A fitted model's guesses (not simulated directly).

[ML-r2SCAN+rVV10 with HSE06 band edges] fluorite CaF2 (110)/monoclinic InTaO4 (110) heterostructure: valence offset (film less substrate) = -2.05 eV
[ML-PBEsol+U, on the structure from r2SCAN+U] orthorhombic GdY3V4O16 [C222, orthorhombic]: electronic permittivity = 4.25
[ML-r2SCAN] orthorhombic ZnNi2Cu [Pmmn, orthorhombic]: plasma frequency = 5.31 eV
[ML-r2SCAN+rVV10] NiSi2 (111)/1L WS2 contact: unrelaxed work of separation = 0.35 J/m²